Machine-learning estimates, not calculations

| formula | space group | case | method | remark | result |
|---|---|---|---|---|---|
| 4H-SiC | P63mc | O substituting for C with a single Sc atom replacing Si as its nearest neighbour | ML-HSE06 | - | binding energy for O_C(+1) + Sc_Si(-1) → O_C–Sc_Si(0) 2 eV |
| polar orthorhombic HfO2 | - | Se at a site normally held by O directly beside interstitial O | ML-predicted HSE06 | shallow levels aren't counted | +2/0 thermodynamic level (from VBM) 2.13 eV |